Estimates, from a fitted model

Table. ML-estimated lattice constant a [ångströms].
P4/nmm CeBi2Au | 4.558
P4/nmm Fe1.03Te0.69Se0.31 | 3.868
I-4 InAsS4 | 5.722
Im-3 Ni4Sb4.99Sn7.01 | 8.49
P4/mmm Nb3Co2KO10 | 5.090
Fm-3m Pt0.95Sn0.05 | 5.505
I-4 TaBr4F | 9.50
P-3c1 Ta6Mn5H6O18 | 6.83